crystal & symmetry & system & theory & remark & result \\
\hline
ZrTa3/a-HfO2 interface, with 2 O/nm² at the interface & - & - & ML-r2SCAN & a learned potential made the glass; this method failed a lab check & effective work function 3.7 eV \\
Ba3Mn2SiO9 & P63/mmc & - & ML-r2SCAN+U and HSE06 & - & ε_s 21 \\
Ag3MnCr8Al16 & R3m & - & ML-r2SCAN & - & shear modulus 66 GPa \\
single-layer GaSe contacted by NiSi2(111) & - & - & ML-r2SCAN+rVV10 with HSE06 band edges & this method failed a lab check & Schottky barrier Φ_n 1.2 eV \\
Re4H4Br21Cl3 & P-1 & - & ML-r2SCAN+rVV10 & - & hole effective mass 8 m_e \\
Hf2TaAlB8 & P6/mmm & (21-30) facet & ML-r2SCAN & - & surface energy per unit area 2.5 J/m2 \\
Pnma Zr3N4(100) on R-3m Ca2PI(0001) & - & - & ML-r2SCAN+rVV10 with HSE06 band edges & - & ΔE_v (Zr3N4 relative to Ca2PI) 0.1 eV \\
In0.375Al0.375Ga0.25As–GaAs1−xPx (x = 0.1875) heterointerface, pseudomorphic on GaAs0.6875P0.3125(001) & - & - & ML-HSE06 + SOC & this method failed a lab check & ΔE_v (In0.375Al0.375Ga0.25As relative to GaAs0.8125P0.1875) 0.1 eV \\